Surrogate-model predictions

Within ML-predicted r2SCAN+rVV10, tetragonal MnIr(112) deposited on cubic Li2S(111) (remark: this method failed a lab check: work of separation) is found to have a work of separation of 1.21 J/m². Within ML-predicted r2SCAN+rVV10, AgMg(110) on Sr-ended SrSnO3(010) (orthorhombic perovskite structure) (remark: this method failed a lab check: a work of adhesion's change between two substrates) is found to have a work of separation of 1.04 J/m². Within ML-predicted r2SCAN+rVV10, hexagonal AuSn(10-10) deposited on cubic TiRu(111) is found to have a work of separation of 3.46 J/m². hexagonal Pt2Si3(0001) deposited on orthorhombic Ca3AsN(110) was studied in ML-predicted r2SCAN+rVV10 (remark: this method failed a lab check: work of separation), where its work of separation equals 1.8 J/m².